These calculated values have been blurred a little, so none is exact

wurtzite ZnO (space group P63mc), substitutional Mg on the Zn site and a single S atom replacing O on neighbouring sites / approximate HSE06 / pair binding energy for a Fermi level at the conduction band's bottom: -0.4 eV
θ-Al2O3 (space group C2/m), Hf substituting for Al as a nearest neighbour of the F-on-O substitution / approximate HSE06 / binding energy (positive if they attract) (Fermi level at mid-gap): -0.82 eV
baddeleyite-type HfO2, one Li atom in an interstitial position directly beside substitutional Sr on the Hf site / approximate HSE06 (remark: the host may rearrange around Sr_Hf(0)) / binding energy (positive if they attract) (between neutral defects): 4.78 eV
wurtzite GaN (space group P63mc), Ca on Ga's site next to Mg on Ga's site / approximate HSE06 / binding energy (positive if they attract) (Ca_Ga(0) + Mg_Ga(-1) → Ca_Ga–Mg_Ga(-1)): 0.54 eV
Hf0.5Zr0.5O2 in hafnia's polar orthorhombic form, with Hf and Zr in alternate (001) planes, first-neighbour pair formed by La substituting for Zr and Ta substituting for Hf / approximate HSE06 / binding energy of the complex formed via La_Zr(-1) + Ta_Hf(+1) → La_Zr–Ta_Hf(0): 0.23 eV
monoclinic ZrO2 (space group P21/c), substitutional silicon on the zirconium sublattice next to a Ti_Zr substitution / approximate HSE06 (remark: some electrons of Si_Zr–Ti_Zr(-3) may be the host's own; some electrons of Si_Zr(-2) may be the host's own) / binding energy for E_F pinned at the conduction band's bottom: -0.09 eV
w-AlN, nearest-neighbour pair of the C_N substitutional defect and the C_N substitutional defect / approximate HSE06 (remark: C_N–C_N(+3) may not be converged) / binding energy (positive if they attract) (C_N(+1) + C_N(+1) + h⁺ → C_N–C_N(+3)): 2.86 eV
diamond cubic Si (space group Fd-3m), complex of N on the Si site and Se on the Si site / approximate HSE06 / binding energy associated with N_Si(0) + Se_Si(+1) → N_Si–Se_Si(+1): 2.75 eV